Estimates, from a fitted model

Near room temperature, the ML-estimated enthalpy of formation ΔH_f of Li3Mg (space group Pm-3m) is -0.06 eV atom⁻¹. Worth remembering: Ba3Fe2Si3O12 has an ML-estimated linear thermal expansion coefficient of 11.3 10⁻⁶/K. The ML-estimated heat of formation of F5Sb is generally given as -2.26 eV/atom. The room-temperature ML-estimated thermal conductivity for O3Rb2Ti is approximately 1.71 W/(m K). The ML-estimated melting point of GaGePd at room temperature is 878 K. GaSTe has an ML-estimated Debye temperature Θ_D of 203 K. Here we consider Be3P2, which has an ML-estimated elastic constant C44 of 94 GPa. The ML-estimated band gap associated with Na2S0.5Se0.5 (Fm-3m) is 2.2 eV. Inset: Yb(HO)3 (P63/m); ML-estimated formation enthalpy per atom = -2.09 eV/atom. Sr1.4Ba0.6CrN3 is characterized by a room-temperature ML-estimated Debye temperature of 354 K. The ML-estimated band gap of AgBr4Ga has a value of 3.55 electronvolts. At 300 K, BiSBr0.67Cl0.33 has an ML-estimated energy of formation of -0.63 eV/atom.